# Surrogate-model predictions for materials that may not exist

With ML-r2SCAN, we obtain for Mg3Sb4Ga2 (C2/m) an atomisation energy per atom of 2.56 eV atom⁻¹.
With ML-r2SCAN+rVV10, we obtain for amorphous Se66Ge13S12Te9 (remark: a learned potential made the glass) an average coordination number Z of 2.2.
With ML-r2SCAN+rVV10, we obtain for amorphous Te55As23Sb16Se6 (remark: a learned potential made the glass) an average coordination number Z of 2.5.
Calculations on TmMnGe (P-62m, No. 189) with ML-r2SCAN (remark: 4f moments left out) yield a magnetization of 0.003 T.
With ML-r2SCAN, we obtain for CaRhAu4 (F-43m, No. 216) a CIELAB lightness of 80.9.
Calculations on AgCdYF6 (P63/mmc, No. 194) with ML-r2SCAN+U shifted to the HSE06 gap yield a double refraction for 589 nm light of 0.0214.
Calculations on Ca5Pu3N8 (R-3m, No. 166) with ML-r2SCAN yield an ωp,min of 0.34 eV.
Calculations on Cs2Li2HfSe4 (P42/mcm, No. 132) with ML-r2SCAN+rVV10 yield a CB1–CB2 separation of 0.08 eV.